MoSi2(001)/cubic CdSe(110) interface | ML-r2SCAN+rVV10 with HSE06 band edges (remark: this method failed a lab check) | electron Schottky barrier -0.14 eV
Fm-3m NdSb(100) on Fm-3m HgF2(110) | ML-r2SCAN+rVV10 with HSE06 band edges (remark: this method failed a lab check; 4f levels left out) | electron Schottky barrier -0.25 eV
P4/mmm CoPt(101) on Ia-3 Nd2O3(110) | ML-r2SCAN+rVV10 with HSE06 band edges (remark: this method failed a lab check; 4f levels left out) | electron Schottky barrier 1.99 eV
hexagonal C(0001)/ThCl4(101) interface | ML-r2SCAN+rVV10 with HSE06 band edges (remark: this method failed a lab check) | electron Schottky barrier 0.86 eV
Ti3AlN(110)/ZnTe(110) interface | ML-r2SCAN+rVV10 with HSE06 band edges (remark: this method failed a lab check) | electron Schottky barrier 0.93 eV
I41md TaAs(101) on Fm-3m PbTe(110) | ML-r2SCAN+rVV10 with HSE06 band edges (remark: this method failed a lab check) | electron Schottky barrier -0.25 eV
AlB2(10-11)/BaMg2P2(0001) interface | ML-r2SCAN+rVV10 with HSE06 band edges (remark: this method failed a lab check) | electron Schottky barrier 0.35 eV
Fd-3m ScNi2(111) on F-43m GaSb(111)B, fit 2 | ML-r2SCAN+rVV10 with HSE06 band edges (remark: this method failed a lab check) | electron Schottky barrier 0.53 eV